ML estimates for materials that may not exist

ML-DFT (r2SCAN) run on interface between crystalline Nb3Mn and Al2O3 (remark: a learned potential made the glass; this method failed a lab check) finished: eWF = 3.94 eV